Estimated by a model fitted to DFT

| compound | method | remark | work of separation [J/m²] |
|---|---|---|---|
| cubic Ir (110)/rhombohedral CuAlO2 (11-20) interface | ML-estimated r2SCAN+rVV10 | this method failed a lab check: work of separation | 2.3 |
| antifluorite Ir2P (100)/cubic FeCo (110) interface | ML-estimated r2SCAN+rVV10 | - | 5.1 |
| cubic YPd3 (110)/B1 LiF (100) interface | ML-estimated r2SCAN+rVV10 | this method failed a lab check: work of separation | 0.8 |
| tetragonal Co2B (101)/tetragonal LaOF (100) interface | ML-estimated r2SCAN+rVV10 | this method failed a lab check: work of separation | 1.1 |